BaLaMgFeCo2O9 [C2/m] by ML-hybrid DFT (HSE06) → estimated VBM–CBM gap 1.27 eV
rhombohedral Ti2O3(01-12)/tetragonal CdZnTe2(112) [zincblende (110)] interface by ML-r²SCAN+rVV10 with HSE06 band edges (remark: this method failed a lab check) → electron injection barrier 0.32 eV